Output of a DFT surrogate for known or invented materials (not first-principles results):

With ML-r²SCAN, we obtain for Ba4CeNp7In8 (space group C2/m) a Poisson ratio of 0.26.
With ML-r²SCAN, we obtain for In3Sn3La10 (space group P-62m, #189) a Poisson ratio of 0.28.
With ML-r²SCAN, we obtain for SnZrHf2N (space group Cmcm, #63) a Poisson ratio of 0.31.
Calculations on Rh5InLa2B2 (space group P4/mbm, #127) with ML-r²SCAN yield a Poisson ratio of 0.34.
With ML-r²SCAN, we obtain for CaSi4As2 (space group R-3m) a Poisson ratio of 0.23.
With ML-r2SCAN+rVV10, we obtain for Cu6WSiSe8 (space group Cmc21) a Poisson ratio of 0.30.
Calculations on Y4HfZrCu2O12 (space group Pmc21) with ML-r²SCAN yield a Poisson ratio of 0.30.
With ML-r2SCAN+rVV10, we obtain for CuSr2O (space group C2, #5) a Poisson ratio of 0.28.
With ML-r2SCAN+U, we obtain for BaLaBiNiO6 (space group P1) a Poisson ratio of 0.31.
Calculations on Al2Mg5Sb (space group I4/mcm, #140) with ML-r²SCAN yield a Poisson ratio of 0.33.
With ML-r²SCAN, we obtain for CuF (space group Fm-3m, #225) a Poisson ratio of 0.44.
With ML-r²SCAN, we obtain for Co3Y2Sb (space group P63/mmc, #194) a Poisson ratio of 0.29.
Calculations on WPtSe3 (space group P3, #143) with ML-r²SCAN yield a Poisson ratio of 0.28.
With ML-r²SCAN, we obtain for NiSr8Ba2 (space group P-1, #2) a Poisson ratio of 0.27.
With ML-r²SCAN, we obtain for NaMg2AlF8 (space group Pc) a Poisson ratio of 0.27.
Calculations on Pd3IrCo4Ti2Ta2Sc4 (space group P-4m2, #115) with ML-r²SCAN yield a Poisson ratio of 0.31.